Predictions of a model fitted to DFT.

ML-r2SCAN+rVV10 gives Fr2RbPb2Cl7 (I4/mmm, no. 139) a hole density of states mass of 0.84 m_e.